* Ge0.3Sb0.06Se0.64 glass: ML-r2SCAN with HSE06's shift (remark: a learned potential made the glass; this method failed a lab check) predicted Tauc bandgap Eg 1.52 eV
* Si0.47B0.39Ge0.14O1.805 glass: ML-r2SCAN with HSE06's shift (remark: a learned potential made the glass; this method failed a lab check) predicted Tauc bandgap Eg 6.59 eV
* SiZrOxNy glass (Si:Zr = 80:20, O:N = 67:33): ML-r2SCAN with HSE06's shift (remark: a learned potential made the glass; this method failed a lab check) predicted Tauc bandgap Eg 4.04 eV
* Ti0.38Hf0.33Si0.29O2 glass: ML-r2SCAN with HSE06's shift (remark: a learned potential made the glass; this method failed a lab check) predicted Tauc bandgap Eg 4.37 eV